Estimates, from a fitted model

Columns: ML-estimated volume per atom [Å³]; ML-estimated highest phonon frequency [THz]
Ni₅H₂₂As₁₂O₁₄ 12.4 83.1
Al₂MnBi₂O₇ 13.9 25.1
Ca4Hf6TiH6O21 11.2 57.6
Eu2B5H7C4O14 [Cc] 10.8 83.7
HgAsHClO₅ 14.3 63.0
C5H4NO3PV 11.6 94.5
Ba₂Si₂CdSO₁₀ 14.1 36.1
O₂KCrC₆N₆ 17.7 70.2
Ba2MnAs4Cl6O16 18.0 29.3
LiZrTe2 [R-3m] 25 8.63
Na₅NdAg₂F₁₀ 13.8 13.5
Mg₃B₄H₁₂O₃ 8.9 79.6
NiS₁.₆Se₀.₄ 15.9 13.6
RbBa₂Ge₁₇ 23 7.52
K₃TaNb₂MnO₁₀ 13.6 24.4
MgNi3 12.4 9.58
SrCo₄B₄ 10.7 22.3
K₄Co₆Te₃O₂₄ [R3̄c, rhombohedral] 14.5 24.3
Cs₅In₂₁Se₂₃ 31 6.88
Rb₂Zn₂Ti₃O₉ 14.5 25.3
FeMoC₈SO₈ 16.8 58.5
Li7NiN3.8O0.2 9.3 24.3
Lu₇NCl₁₂ 24 13.4
Y₄GeAs₂O₁₃ 12.6 26.5